{"formula": "Ti contact on SiGe (001)", "xc": "ML-r2SCAN", "interface energy [J/m²]": -1.27}